Surrogate-model predictions

Cu3NbS4(100)/TlCl(100) was studied in ML-predicted r2SCAN+rVV10, where its separation work equals 0.6 J m-2.

Within ML-predicted r2SCAN+rVV10, Pnma Ir3Si4(100) on P21/m Pt6Si5(001) is found to have a separation work of 3.1 J m-2.

Nb5Se4(110)/NbP(001) was studied in ML-predicted r2SCAN+rVV10, where its separation work equals 2.8 J m-2.

Yb(100)/FeNi3(110) was studied in ML-predicted r2SCAN+rVV10, where its separation work equals 2.8 J m-2.

NbAs(103)/ScB2(11-20) was studied in ML-predicted r2SCAN+rVV10, where its separation work equals 2.6 J m-2.

Within ML-predicted r2SCAN+rVV10, ThNi2(10-11)/Hf2S(0001) is found to have a separation work of 3.6 J m-2.

Within ML-predicted r2SCAN+rVV10, Ta2Si(211)/Ta2Ni(211) is found to have a separation work of 5.1 J m-2.

Within ML-predicted r2SCAN+rVV10, NbRh3(100)/Ba2In2O5(100) (remark: this method failed a lab check: work of separation) is found to have a separation work of 2.7 J m-2.

Ba2Nb5O9(001)/LiAlSi(100) was studied in ML-predicted r2SCAN+rVV10 (remark: this method failed a lab check: work of separation), where its separation work equals 1.8 J m-2.

Pm-3m TmMg(100) on Fm-3m Rh(100) was studied in ML-predicted r2SCAN+rVV10, where its separation work equals 4.8 J m-2.

Within ML-predicted r2SCAN+rVV10, LaPb3(100)/CrI3(0001) (remark: this method failed a lab check: work of separation) is found to have a separation work of 0.7 J m-2.

Hf3Si2(110)/B13C2(0001) was studied in ML-predicted r2SCAN+rVV10, where its separation work equals 4.9 J m-2.

Within ML-predicted r2SCAN+rVV10, InSe(0001) (P-6m2)/Ca4Bi2O(001) is found to have a separation work of 0.4 J m-2.

Nb(110)/YPt2(110) was studied in ML-predicted r2SCAN+rVV10, where its separation work equals 4 J m-2.

Cr3C2(001)/Na3OCl(100) was studied in ML-predicted r2SCAN+rVV10 (remark: this method failed a lab check: work of separation), where its separation work equals 1.7 J m-2.

CaTi2O4(010)/In(101) was studied in ML-predicted r2SCAN+rVV10, where its separation work equals 1.4 J m-2.

Ni2Ge(001)/Cs2O(0001) was studied in ML-predicted r2SCAN+rVV10 (remark: this method failed a lab check: work of separation), where its separation work equals 0.6 J m-2.

LaCu2(10-10)/hexagonal MoTe2(0001) was studied in ML-predicted r2SCAN+rVV10 (remark: this method failed a lab check: work of separation), where its separation work equals 1 J m-2.

Within ML-predicted r2SCAN+rVV10, ZrS(001)/Rh(111) is found to have a separation work of 2.6 J m-2.

IrSi(011)/YCu5(0001) was studied in ML-predicted r2SCAN+rVV10, where its separation work equals 3.4 J m-2.

I41md NbAs(103) on I222 Ag2BaSnS4(100) was studied in ML-predicted r2SCAN+rVV10 (remark: this method failed a lab check: work of separation), where its separation work equals 0.8 J m-2.

Within ML-predicted r2SCAN+rVV10, InF3(01-12)/MgNb2O6(100) is found to have a separation work of 1 J m-2.

I41/amd GdVO4(100) on R-3m NiBr2(0001) was studied in ML-predicted r2SCAN+rVV10, where its separation work equals 0.3 J m-2.

V3Sb(110)/LaOF(100) was studied in ML-predicted r2SCAN+rVV10 (remark: this method failed a lab check: work of separation), where its separation work equals 2.1 J m-2.

Within ML-predicted r2SCAN+rVV10, Pd(001) on RuB2(210) (ruthenium diboride structure) (remark: this method has passed no lab check, and failed one on pairs that react) is found to have an ideal work of separation (W_sep) of 4 J m-2.

P4/nmm ZrS(001) on I4/mcm Mo5Ge3(110) was studied in ML-predicted r2SCAN+rVV10, where its separation work equals 1.9 J m-2.

Fm-3m Ir(110) on R-3m AgInO2(01-12) was studied in ML-predicted r2SCAN+rVV10 (remark: this method failed a lab check: work of separation), where its separation work equals 2 J m-2.

Within ML-predicted r2SCAN+rVV10, Ag(001) on MoN(10−11) (δ-MoN structure) (remark: this method has passed no lab check, and failed one on pairs that react) is found to have an ideal work of separation (W_sep) of 2.1 J m-2.

Within ML-predicted r2SCAN+rVV10, Tl(0001) on an InTaO4(010) (wolframite type) substrate (remark: this method failed a lab check: a work of adhesion's change between two substrates) is found to have an ideal work of separation (W_sep) of 0.7 J m-2.

Within ML-predicted r2SCAN+rVV10, NaF(100)/CaO(100) is found to have a separation work of 0.3 J m-2.

Within ML-predicted r2SCAN+rVV10, VH2(111)/Ba5Ta4O15(0001) (remark: this method failed a lab check: work of separation) is found to have a separation work of 0.4 J m-2.

Within ML-predicted r2SCAN+rVV10, YbSi2(11-20)/Ca5P3O12F(11-20) (remark: this method failed a lab check: work of separation) is found to have a separation work of 1 J m-2.